Learned estimates of DFT results for real and hypothetical materials (not simulated directly).

With ML-r2SCAN, we obtain for CrIr4Pt (space group Pmmm) a ħω_p of 5.71 eV.
Calculations on ScMgIr2 (space group P4/mmm, tetragonal) with ML-r2SCAN yield a ħω_p of 6.68 eV.
With ML-r2SCAN, we obtain for Zn24Ag4PdAu3 (space group R-3, rhombohedral) a ħω_p of 5.97 eV.
Calculations on CaGaAl (space group P-6m2, hexagonal) with ML-r2SCAN yield a ħω_p of 4.30 eV.
With ML-r2SCAN, we obtain for CrMnRh6 (space group P4/mmm, tetragonal) a ħω_p of 5.04 eV.
With ML-r2SCAN, we obtain for Ti4IrGa (space group C2/m, monoclinic) a ħω_p of 3.11 eV.
Calculations on Ta4Ru5In (space group P4/mmm, tetragonal) with ML-r2SCAN yield a ħω_p of 3.78 eV.
Calculations on Ga14SiSn3Rh2 (space group R3m) with ML-r2SCAN yield a ħω_p of 4.43 eV.
With ML-r2SCAN, we obtain for Y3AlIr2 (space group P4/mmm, tetragonal) a ħω_p of 4.21 eV.
With ML-r2SCAN, we obtain for NiZn3 (space group P-6m2, hexagonal) a ħω_p of 7.00 eV.
Calculations on Al8Ag9Bi12Te4Pt3 (space group Pmmm) with ML-r2SCAN yield a ħω_p of 3.06 eV.
Calculations on CrPd7Si4 (space group P-62m, hexagonal) with ML-r2SCAN yield a ħω_p of 2.91 eV.